Surrogate-model predictions

Within ML-predicted HSE06, H(i)-Si(O) in baddeleyite-type HfO2 is found to have a pairing energy for Si(O)^{0} + H(i)^{+} ⇌ (Si(O)-H(i))^{+} (energy released on pairing) of 1.34 eV.